{"formula": "LiMnTeO6", "sg": "P21", "xc": "ML-r2SCAN+U", "remark": "without LO-TO splitting", "top zone-centre optical mode [cm-1]": 774}